Estimates, from a fitted model

ML-estimated atomic volume [Å³]
Ce2Mn4B5H9O15 | 10.00
Mg<sub>2</sub>AlAgHg<sub>4</sub> (I-42m, No. 121) | 20.0
CsZnAl3F12 | 12.82
BeH<sub>4</sub>As<sub>2</sub>O<sub>4</sub> | 11.82
FeGe<sub>2</sub>K<sub>4</sub> | 34.2
Rb<sub>2</sub>Zn<sub>3</sub>(GeS<sub>4</sub>)<sub>2</sub> | 24.9
CsLaSnO<sub>4</sub> | 17.05
Sr<sub>2</sub>SeO<sub>4</sub> | 16.40
Cs<sub>2</sub>NbPt<sub>3</sub>Se<sub>6</sub> | 28.1
Zn<sub>2</sub>MoSO<sub>7</sub> | 13.81
RbZnP<sub>3</sub>O<sub>9</sub> | 15.05
Cd0.5Be0.5GeAs2 | 22.1
KSrP<sub>3</sub>O<sub>9</sub> | 14.47
AlZn0.06Cd0.94SbS | 26.5
CuInAg<sub>2</sub> | 16.72
Dy<sub>3</sub>S<sub>6</sub>Y | 22.4